Estimates for ideal, clean interfaces

Within ML-estimated r2SCAN+rVV10, CoAl(110) on KMgF3(110) (cubic perovskite structure) (remark: this method failed a lab check: a work of adhesion's change between two substrates) is found to have a W_sep of 0.6 J/m2.
Within ML-estimated r2SCAN+rVV10, aluminum (111) on BaAu2P4 (001) (remark: this method failed a lab check: work of separation) is found to have a W_sep of 1.6 J/m2.
Within ML-estimated r2SCAN+rVV10, yttrium scandate (001) on lanthanum scandate (100) is found to have a W_sep of 3 J/m2.
Within ML-estimated r2SCAN+rVV10, nickel germanide (101) on titanium silicon carbide (0001) is found to have a W_sep of 4.4 J/m2.
Within ML-estimated r2SCAN+rVV10, titanium monosilicide (210) on Nb4N5 (001) is found to have a W_sep of 1.9 J/m2.
Within ML-estimated r2SCAN+rVV10, NdCd (110) on erbium (0001) is found to have a W_sep of 2.2 J/m2.
Within ML-estimated r2SCAN+rVV10, Gd2BiO2 (001) on Cu3VS4 (100) (remark: this method failed a lab check: work of separation) is found to have a W_sep of 2.6 J/m2.
Within ML-estimated r2SCAN+rVV10, Pm-3n Nb3Ge(100) on P63mc CdSe(10-10) (remark: this method failed a lab check: work of separation) is found to have a W_sep of 1.8 J/m2.
Within ML-estimated r2SCAN+rVV10, Cu3Au(111) on MoSi-ended Mo3Si(001) (A15 structure) (remark: this method has passed no lab check, and failed one on pairs that react) is found to have a W_sep of 3.5 J/m2.
Within ML-estimated r2SCAN+rVV10, dirhodium phosphide (100) on perovskite calcium stannate (010) (remark: this method failed a lab check: work of separation) is found to have a W_sep of 2.6 J/m2.
Within ML-estimated r2SCAN+rVV10, thorium mononitride (100) on hexagonal molybdenum ditelluride (0001) (remark: this method failed a lab check: work of separation) is found to have a W_sep of 1.1 J/m2.
Within ML-estimated r2SCAN+rVV10, C2/m Ga4GeO8(001) on I-42m Cu2CdSnTe4(103) is found to have a W_sep of 0.6 J/m2.